Estimates, from a fitted model

Table. ML-estimated band gap [eV].
NaCu2Br3 3.40
HgSe4SiSr 2.59
Ge3N 0.90
Cu5Li3O4 2.46
ScAlH7BrO6 5.75
CuS1.75Te0.25 1.40
PdSeO 1.08
Ce2CoIrO6 0.60
Ag2O4SnHg 1.79
Sr6Al3Fe2Sb3O20 2.55
ScAgS2 2.07
KSnAuBr6 2.39
Zr0.98Ge0.02S2 1.82
CdTe0.4S0.6 (F-43m) 1.66
CeIn2Ir4Ge4 0.23
cubic Sr2MgTeO6 (Fm-3m, cubic) 4.24
Sn0.68Ge0.32S 1.29
cubic As2FeS3.5Se0.5 (Fd-3m, cubic) 1.18
PPbBrO2 3.49
Cd12Ge17B8Te0.08O57.92 4.27
Dy3GaSe6 2.01
Zn0.05Ba2.95Ta2Se9 1.57
Bi2W3O12 3.02
Cs2PbI4.8Br1.2 1.72